{"formula": "CaMgO3", "sg": "R-3c", "xc": "ML-r²SCAN", "average linear thermal expansion coefficient at room temperature [ppm/K]": 12.2}